# Surrogate-model predictions for real and hypothetical materials (not first-principles results)

Crystal; Space group; Theory; Result
orthorhombic Sn8PtCa4; Pmm2; ML-r2SCAN; theoretical density 6.14 g/cm^3
tetragonal SnFeZr2; P4/mmm; ML-r2SCAN; stiffness coefficient c44 55.0 GPa
monoclinic Co12Ti4C8Se3S; Pm; ML-r2SCAN; formation enthalpy with spin-orbit coupling -0.30 eV/atom
Ti2Fe6NiAl3; P-3m1; ML-r2SCAN; magnitude of the spin polarisation P at the Fermi energy 16.8 %
monoclinic Co3Ca2Ba2C5; C2/m; ML-r2SCAN; optical absorption per unit volume of a small spherical particle in water between 700 and 1350 nm 6.84 μm²/μm³
orthorhombic Cu6Ga2MnY4; Immm; ML-r2SCAN; bulk modulus (K) 89 GPa
rhombohedral KCaN3O6; R3; ML-r2SCAN; effective mass of conduction electrons within the a–b plane 9.5 mₑ
orthorhombic ZnPd2NiCu2; Ibam; ML-r2SCAN; interband part of Im ε(ω) at a photon energy of 1 eV 37.8